A fitted model's guesses

crystal; theory; remark; work per unit area to separate the interface into two free surfaces [J/m²]
C2/m Pt3Si(10-1) on I4/mmm TiAl3(101); ML-r²SCAN+rVV10; this method failed a lab check; 4.35